{"formula": "Mg2PuCeNa4Se4S4", "sg": "C2/m, no. 12", "xc": "ML-HSE06 hybrid DFT", "predicted bandgap energy [eV]": 1.49}
{"formula": "Sr2Y4Al3P12Ir9", "sg": "P-4m2, no. 115", "xc": "ML-r2SCAN meta-GGA", "free-carrier plasma frequency [eV]": 3.37}
{"formula": "Fr2TlRbF6", "sg": "Fm-3m", "xc": "ML-r2SCAN+rVV10", "hole effective mass mh* [m₀]": 4.1}
{"formula": "TiCuAu4", "sg": "Pmmm", "case": "(001) surface", "xc": "ML-r2SCAN meta-GGA", "electron work function [eV]": 4.74}
{"formula": "In2BaF8", "sg": "C2/m, no. 12", "xc": "ML-r2SCAN meta-GGA", "predicted bandgap energy [eV]": 4.91}
{"formula": "ZnMnCa2Cl8", "sg": "P2/m, no. 10", "xc": "ML-r2SCAN+rVV10", "hole effective mass mh* [m₀]": 5.1}
{"formula": "Al2AuIr2CoZr2", "sg": "P-4m2, no. 115", "xc": "ML-r2SCAN meta-GGA", "formation energy [eV/atom]": -0.78}
{"formula": "Zn2Mg4Te3SeS2", "sg": "P2_1/m, no. 11", "xc": "ML-HSE06 hybrid DFT", "predicted bandgap energy [eV]": 2.61}